These calculated values have been blurred a little, so none is exact.

In the case of GaSe on PtSe2 (remark: this method failed a lab check: barrier for holes), the valence band offset of PtSe2 with respect to GaSe from approximate r2SCAN+rVV10 with HSE06 band edges is about 0.11 eV.
What does approximate r2SCAN meta-GGA give for the most negative segregation energy of Ag solute in Cu at 450 K? -0.7 eV.
Within approximate r2SCAN meta-GGA, the work of separation with slabs frozen at the interface geometry for crystalline ScTa on an a-Al2O3 substrate, interfacial oxygen 2 nm⁻² (remark: a learned potential made the glass) comes to about 4.39 J/m^2.
The approximate r2SCAN+rVV10 with HSE06 band edges valence band offset of PbZrO3 with respect to BaTiO3 for Pbam PbZrO3(001) on Amm2 BaTiO3(010) is 1.95 eV.
The approximate dielectric-dependent hybrid + spin-orbit coupling result for the valence band offset of PbHf0.75Sn0.25O3 with respect to LaSc0.5Lu0.5O3 of PbHf0.75Sn0.25O3/LaSc0.5Lu0.5O3 on PbHf0.75Sn0.25O3(001) is 0.7 eV.
Note on Ti on Hf's site next to a vacancy of Hf in HfSiO4 (I41/amd) (remark: Ti_Hf–v_Hf(-4) may not be converged): ε(2-/4-) − E_v with approximate PBE0 is about 2.3 eV.
